## crystalline ZrC on amorphous ZrO2
ML-r²SCAN results
remark: a learned potential made the glass; this method failed a lab check
metal gate effective work function: 4.39 eV

## crystalline CrNb on amorphous Al2O3
ML-r²SCAN results
remark: a learned potential made the glass; this method failed a lab check
metal gate effective work function: 3.89 eV

## a-HfO$_{2}$ covered by Co$_{3}$Hf
ML-r²SCAN results
remark: a learned potential made the glass; this method failed a lab check
metal gate effective work function: 3.89 eV

## a-ZrO$_{2}$ covered by Be$_{3}$Co
ML-r²SCAN results
remark: a learned potential made the glass; this method failed a lab check
metal gate effective work function: 3.74 eV

## HfMn on amorphous ZrO2
ML-r²SCAN results
remark: a learned potential made the glass; this method failed a lab check
metal gate effective work function: 3.72 eV

## a-HfO$_{2}$ covered by Ga
ML-r²SCAN results
remark: a learned potential made the glass; this method failed a lab check
metal gate effective work function: 3.90 eV

## AuBi on amorphous Al2O3 with 7 O/nm² between them
ML-r²SCAN results
remark: a learned potential made the glass; this method failed a lab check
metal gate effective work function: 5.45 eV

## a-Al$_{2}$O$_{3}$ covered by crystalline W$_{3}$ScN$_{4}$, interfacial oxygen 2 nm⁻²
ML-r²SCAN results
remark: a learned potential made the glass; this method failed a lab check
metal gate effective work function: 4.14 eV

## PtTl on amorphous ZrO2
ML-r²SCAN results
remark: a learned potential made the glass; this method failed a lab check
metal gate effective work function: 4.20 eV

## a-ZrO$_{2}$ covered by HfNi
ML-r²SCAN results
remark: a learned potential made the glass; this method failed a lab check
metal gate effective work function: 3.73 eV

## a-Al$_{2}$O$_{3}$ covered by IrTi
ML-r²SCAN results
remark: a learned potential made the glass; this method failed a lab check
metal gate effective work function: 4.01 eV

## a-SiO$_{2}$ covered by Lu$_{3}$Ru
ML-r²SCAN results
remark: a learned potential made the glass; this method failed a lab check
metal gate effective work function: 3.25 eV